AsPPt6 [Cmmm], neutral Pt vacancy, Pt-rich by ML-DFT (r2SCAN) → formation enthalpy 0.12 eV
Rb6Te3O2 [R-3m], neutral point defect V_Te, under tellurium-rich conditions by ML-r2SCAN+rVV10 → formation enthalpy 1.38 eV
Ca7Y2O10 [R3], neutral O vacancy, O-rich by ML-DFT (r2SCAN) → formation enthalpy 7.11 eV
GaAg2Se3 [Cc], neutral point defect V_Se, under selenium-rich conditions by ML-r2SCAN+rVV10 → formation enthalpy 1.02 eV
Ti2AlFe3Si5W2N3 [P63/mmc], neutral Al vacancy, Al-rich by ML-DFT (r2SCAN) → formation enthalpy 1.98 eV
MoZnPb2O6 [R3], neutral point defect V_Mo, under molybdenum-rich conditions by ML-r2SCAN+U → formation enthalpy 10.49 eV
PtH2CPO6 [C2/m], neutral point defect V_H, under hydrogen-rich conditions by ML-r2SCAN+U → formation enthalpy 1.98 eV
Ta3Cr3N [Fd-3m], neutral N vacancy, N-rich by ML-DFT (r2SCAN) → formation enthalpy 3.85 eV
Hg4Ra5Sb2 [Pmn2_1], neutral point defect V_Ra, under radium-rich conditions by ML-DFT (r2SCAN) → formation enthalpy 2.10 eV
Li2PbSiS4 [I-42m], neutral S vacancy, S-rich by ML-DFT (r2SCAN) → formation enthalpy 2.96 eV
FeBiCs4O6 [Amm2], neutral point defect V_O, under oxygen-rich conditions by ML-r2SCAN+U → formation enthalpy 1.28 eV
Gd2W3O12 [P-421m], neutral O vacancy, O-rich by ML-DFT (r2SCAN) → formation enthalpy 5.36 eV
SiGeO4 [C2/m], neutral Si vacancy, Si-rich by ML-DFT (r2SCAN) → formation enthalpy 14.31 eV
Y8P3NSe4 [R-3m], neutral point defect V_P, under phosphorus-rich conditions by ML-DFT (r2SCAN) → formation enthalpy 4.40 eV
LiSH·H2O [C2/m], neutral point defect V_H, under hydrogen-rich conditions by ML-DFT (r2SCAN) → formation enthalpy 1.81 eV
GaMnTa6 [Pm-3], neutral point defect V_Ta, under tantalum-rich conditions by ML-DFT (r2SCAN) → formation enthalpy 2.98 eV
Y8Ta15Pd9RhSe10 [I4/m], neutral Y vacancy, Y-rich by ML-r2SCAN+rVV10 → formation enthalpy 3.20 eV
HfCu2Sr2Se5 [C2/m], neutral point defect V_Se, under selenium-rich conditions by ML-r2SCANh → formation enthalpy 3.06 eV
TiSrO3 [R-3], neutral point defect V_O, under oxygen-rich conditions by ML-DFT (r2SCAN) → formation enthalpy 6.13 eV
MgCdNi2O4 [P21/c], neutral O vacancy, O-rich by ML-DFT (r2SCAN) → formation enthalpy 3.92 eV
CaGa2Se4 [Fddd], neutral Se vacancy, Se-rich by ML-DFT (r2SCAN) → formation enthalpy 2.81 eV
Ta7LaO19 [P-6c2], neutral point defect V_Ta, under tantalum-rich conditions by ML-DFT (r2SCAN) → formation enthalpy 15.29 eV
Cs12LiAu5SbTa5Te20Se4 [F222], neutral point defect V_Au, under gold-rich conditions by ML-r2SCAN+rVV10 → formation enthalpy 1.06 eV
Ba4Ge2Sb2S3 [I-42d], neutral point defect V_S, under sulfur-rich conditions by ML-r2SCAN+rVV10 → formation enthalpy 4.16 eV